Every entry in this file is a machine-learned estimate of what the listed functional would return, not a calculated or measured result. Some random noise has been added.

Using surrogate HSE06 hybrid DFT, we find that the total binding energy (energy released on assembling the neutral cluster from isolated neutral defects) for a single In2BV defect in diamond cubic Si (Fd-3m) is 3.9 eV.
Modelling the La$_{\mathrm{Al}}$–Mo$_{\mathrm{Al}}$ pair in wurtzite aluminium nitride (P6$_3$mc) with surrogate HSE06 hybrid DFT, one finds that the E$_b$ (energy released on pairing) for neutral pair from neutral constituents is 0.82 eV.
We report the surrogate HSE06 hybrid DFT binding energy Eb (neutral defects, positive if bound) for interstitial Li next to interstitial Ni in 2H-WS2 (P63/mmc) as about 0.7 eV.
Estimated relaxed film-substrate work of separation for the Cu(111)/Ti2N(111) interface with 12.5 atoms/nm² of phosphorus (remark: not checked against measurements) (surrogate r2SCAN meta-GGA): 1.5 J/m².
In this work, the separation energy per unit area (after relaxation, impurity kept on the side that minimizes the energy) for an overlayer of TiN(001) on zinc blende-structured SiC(110) with aluminum at a dose of 1.1e15 cm^-2 at the buried interface (remark: not checked against measurements) at the surrogate r2SCAN meta-GGA level is 1.1 J/m².
The surrogate r2SCAN meta-GGA result for the interfacial segregation energy of interstitial platinum sitting between the TaRh3 film and the Si(110) surface (remark: an idealized interface) is about -1.15 eV.
According to surrogate r²SCAN+rVV10, the relaxed separation energy per unit area for the CuPd(110)/ZnGa2O4(001) interface after the addition of 2.9 sulfur atoms per square nanometre (remark: this method failed a lab check: a work of adhesion's change between two substrates) equals 0.8 J/m².
The surrogate r²SCAN+rVV10 number for the separation energy per unit area (after relaxation, impurity kept on the side that minimizes the energy) of the interface between Re(0001) and Mo2N(001) containing an amount of boron equivalent to 0.87 ML (remark: this method has passed no lab check, and failed one on pairs that react) is 4.2 J/m².
In this work, the impurity-modified work of separation for Au(001) on baddeleyite-structured HfO2(111) with titanium at an areal density of 13.3 nm^-2 between them (remark: this method failed a lab check: a work of adhesion's change between two substrates) at the surrogate r²SCAN+rVV10 level is 2.5 J/m².
For Cu(111) on IrO2(101) with 0.44 ML of nitrogen where the two meet (remark: this method has passed no lab check, and failed one on pairs that react), the surrogate r²SCAN+rVV10 relaxed separation energy per unit area is 1.4 J/m².
Using surrogate HSE06 hybrid DFT, we find that the association energy (neutral pair from neutral constituents, positive means attraction) for a nearest-neighbor As(Si)–F(i) pair in zinc-blende Si0.5Ge0.5 (F-43m, ordered arrangement of the alloy atoms) is 1.46 eV.
The surrogate HSE06 hybrid DFT prediction for the pair binding energy for neutral defects (> 0 is attractive) of the Nb<sub>i</sub>-Hf<sub>In</sub> associate in InP (indium(III) phosphide) is about 0.72 eV.
For an extra scandium atom between lattice sites at the plane of contact between Mo and Si(100) (remark: an idealized interface), the segregation energy (dopant energy at the best interface site minus that inside the semiconductor) at the surrogate r2SCAN meta-GGA level of theory is -2.3 eV.
Checked the surrogate HSE06 hybrid DFT pair binding energy for neutral defects (energy cost of separating the pair) for a missing Ge atom adjacent to Cr on the Si site in zinc-blende SiGe (F-43m, #216, modeled as an ordered alloy) and got 2.13 eV.
What does surrogate HSE06 hybrid DFT give for the association energy (neutral pair from neutral constituents, isolated defects minus complex) of a Ti–Br defect pair (TiCa–BrF) in cubic CaF<sub>2</sub>? 0.4 eV.
In the surrogate HSE06 hybrid DFT description of a complex of La at the Si position and a Sc interstitial in β-Si3N4, the pairing energy (positive = bound) for neutral pair from neutral constituents is about 5.43 eV.
Modelling an overlayer of Ni(001) on TiO2-ended BaTiO3(001) with a sheet density of 8.8e14 silicon atoms per cm² at the buried interface (remark: this method failed a lab check: a work of adhesion's change between two substrates) with surrogate r²SCAN+rVV10, one finds that the film-substrate work of separation (including relaxation, with the impurity remaining on the surface where it is more stable) is about 2.16 J/m².
Result for the complex formed by an O vacancy defect and a substitutional Ag impurity at the Zr site in baddeleyite (ZrO2), surrogate HSE06 hybrid DFT level, pair binding energy (isolated defects minus complex) for neutral pair from neutral constituents: 6.1 eV.
